Neither calculated nor measured, every value below is a machine-learned model's estimate of what the named method would find. Some random noise has been added.

For the binding energy (neutral defects, positive means attraction) of the Bᵢ–Ru_Zn complex in cubic zinc(II) selenide, surrogate DFT-HSE06 yields 3.48 eV.
The surrogate DFT-r2SCAN prediction for the segregation energy (minimum dopant energy over interface sites minus its energy within the semiconductor) of a single selenium atom replacing Si placed at the TiAl-on-Si(110) interface (remark: an idealized interface) is -3.02 eV.
Q: What is the surrogate DFT-HSE06 complex binding energy (sum of the two neutral formation energies minus that of the neutral pair) for a defect pair in 1L MoS$_{2}$ with one lithium atom adsorbed on the sheet next to an adsorbed chromium atom? A: about 2.0 eV.
Within surrogate DFT-HSE06, the E_bind for neutral defects (> 0 is attractive) for interstitial hydrogen next to interstitial carbon in α-quartz germania (P3121) comes to 3.33 eV.
The short answer is that the surrogate r²SCAN+rVV10 relaxed adhesion energy (work per area to split the interface, minimized over which surface keeps the impurity) for Sn(100) in contact with caesium chloride-type RuSi(110) across an interface containing chromium at an areal density of 7.0 nm^-2 (remark: this method has passed no lab check, and failed one on pairs that react) is 2.5 J/m^2.
If you need the binding energy Eb for neutral pair from neutral constituents (energy released on pairing) for Mo at an interstitial site complexed with Cl replacing C in 4H-SiC, surrogate DFT-HSE06 gives about 2.08 eV.
For a pair made of substitutional hafnium and substitutional molybdenum (Hf_Si–Mo_Si) in silicon-I, surrogate DFT-HSE06 gives the association energy (neutral pair from neutral constituents, isolated defects minus complex) as 2.2 eV.
In the case of a vacant site bordered by three B and one Se in substitutional positions in germanium, the total binding energy (fully separated minus clustered, neutral charge states throughout) from surrogate DFT-HSE06 is about 2.6 eV.
Q: What is the surrogate DFT-HSE06 stepwise interstitial binding energy for the complex formed when an interstitial boron atom joins the vacancy-dopant cluster GeV in silicon (Si) (remark: all defects neutral)? A: 7.19 eV.
With exchange and correlation described by surrogate DFT-r2SCAN, the bulk-to-interface segregation energy for a single scandium interstitial at the plane of contact between Ti$_{2}$In$_{5}$ (relaxed from COD 7222709) and Si(111) (remark: an idealized interface) is -1.9 eV.
The surrogate DFT-r2SCAN functional places the relaxed work of separation (impurity left on the energetically preferred surface) for the W(110)/anti-rutile-type Ti$_{2}$N(111) junction incorporating boron at 13.5 atoms per nm² (remark: not checked against measurements) at about 3.46 J/m^2.
Surrogate DFT-HSE06 predicts the total neutral-cluster binding energy for a vacant site bordered by one S and one B in substitutional positions in elemental silicon (Si) to be 3.60 eV.
